{"compound": "Sr₄HfScSi₃PO₁₆", "space_group": "P2₁2₁2₁", "method": "ML-r²SCAN shifted to the HSE06 gap", "refractive index at long wavelengths": 1.7}
{"compound": "double perovskite Sr₂CaUO₆", "method": "ML-r²SCAN shifted to the HSE06 gap", "refractive index at long wavelengths": 1.9}
{"compound": "rubidium protactinium tantalum oxide Rb₂PaTaO₆", "space_group": "P4mm", "method": "ML-r²SCAN shifted to the HSE06 gap", "refractive index at long wavelengths": 1.9}
{"compound": "lanthanum titanium tin oxide La₂TiSnO₇", "space_group": "Imma", "method": "ML-r²SCAN shifted to the HSE06 gap", "refractive index at long wavelengths": 2.1}
{"compound": "(N₂H₆)(Ge₂O₂N₈)", "space_group": "P1̄", "method": "ML-r²SCAN+rVV10 shifted to the HSE06 gap", "refractive index at long wavelengths": 1.8}
{"compound": "K3NdV2O8", "space_group": "P21/m", "method": "ML-r²SCAN+U shifted to the HSE06 gap", "refractive index at long wavelengths": 1.8}
{"compound": "ordered Mg₁.₅Zn₀.₅PBrO₄", "space_group": "Pna2₁", "method": "ML-r²SCAN shifted to the HSE06 gap", "refractive index at long wavelengths": 1.6}
{"compound": "C₂₄H₁₂I₄N₂", "space_group": "P1̄", "method": "ML-r²SCAN+rVV10 shifted to the HSE06 gap", "refractive index at long wavelengths": 2.1}
{"compound": "LaBiSnO6", "space_group": "P-31c", "method": "ML-r²SCAN shifted to the HSE06 gap", "refractive index at long wavelengths": 2.0}
{"compound": "Ca₂SiO₄", "space_group": "C2/m", "method": "ML-r²SCAN shifted to the HSE06 gap", "refractive index at long wavelengths": 1.7}
{"compound": "AcBi₄Te₇H", "space_group": "P6₃/mmc", "method": "ML-r²SCAN shifted to the HSE06 gap", "refractive index at long wavelengths": 4.1}
{"compound": "titanium tantalum oxide TiTa₂O₇", "space_group": "Pa3̄", "method": "ML-r²SCAN shifted to the HSE06 gap", "refractive index at long wavelengths": 2.0}
{"compound": "CrSbTe", "space_group": "P2₁/c", "method": "ML-r²SCAN shifted to the HSE06 gap", "refractive index at long wavelengths": 4.3}
{"compound": "gadolinium nickel titanium oxide Gd₂NiTiO₆", "space_group": "P4mm", "method": "ML-r²SCAN shifted to the HSE06 gap", "refractive index at long wavelengths": 2.2}
{"compound": "BaMnCuHgSeS₃", "space_group": "Ima2", "method": "ML-r²SCAN shifted to the HSE06 gap", "refractive index at long wavelengths": 2.9}
{"compound": "strontium scandium bromide Sr₇Sc₇Br₃₄", "space_group": "Pc", "method": "ML-r²SCAN shifted to the HSE06 gap", "refractive index at long wavelengths": 2.0}